Estimates from a network trained on simulations for known or invented materials (not calculations).

ML-DFT-r2SCAN gives a dilute Sn impurity in face-centered cubic gold a heat of solution from its element of 0.10 eV.
ML-r²SCAN with HSE06 band edges gives the ZnO(000-1)–Sc3In interface (remark: this method failed a lab check) an electron barrier of -0.16 eV.
ML-DFT-r2SCAN predicts that manganese in copper at 850 K has a free energy of segregation to grain boundaries of -0.23 eV.
ML-r²SCAN+U+rVV10 predicts that CrSbI6 in #5 has an energy of formation of -0.44 eV per atom.
ML-r²SCAN+rVV10 predicts that Au(001) bonded to rock salt-structured NbN(110) (remark: this method failed a lab check) has a work of separation of 2.55 J/m².
ML-r²SCAN+rVV10 with HSE06 band edges predicts that Pr on Ag's site in AgYSeO in Cc (in the growth that favours it most) (remark: further charges may be stable) has a formation energy with Fermi level in mid gap of 3.32 eV.
ML-r²SCAN+D4 gives a (201) slab of lithium aluminum tetrabromide in #12 an ionization potential of 7.32 eV.
ML-DFT-r2SCAN gives a (10-11) slab of Pd2Rh7La3 in #166 a work function of 2.90 eV.
ML-DFT-r2SCAN predicts that the Si(100)–EuSi2 interface has an interface energy of 1.17 J/m².
ML-DFT-r2SCAN gives the a-ZrO2–HfTl interface (remark: a learned potential made the glass; this method failed a lab check) an effective work function of 3.71 eV.
ML-DFT-HSE06 predicts that chromium(III) molybdate in #148 has an electronic permittivity of 3.44.
ML-r²SCAN+rVV10 gives PdTeS3 in P-1 an energy of formation of -0.11 eV per atom.
ML-r²SCAN+rVV10 and HSE06 predicts that BiH10C7O8 in #151 has a static permittivity of 6.6.
ML-r²SCAN+rVV10 with HSE06 band edges gives single-layer ZrSe2/Pt3Sn(111) (remark: this method failed a lab check) an electron barrier of 0.33 eV.
ML-r²SCAN+rVV10 predicts that the (001) surface of Na5WSbSe8 in C2 (from the bulk band edges) has an ionization potential of 5.22 eV.
ML-DFT-r2SCAN predicts that a (110) slab of SrTe2 in #140 has an ionization potential of 4.48 eV.